Surrogate-model predictions for real and hypothetical materials (not simulated directly).

At the ML-rev-vdW-DF2 level, Hf3NaTe6 in P-3m1 shows a net moment of 0.000 μB per atom.

At the ML-r²SCAN level, V4ZnC2Al in P-6m2 shows a mean sound speed of 5.23 km/s.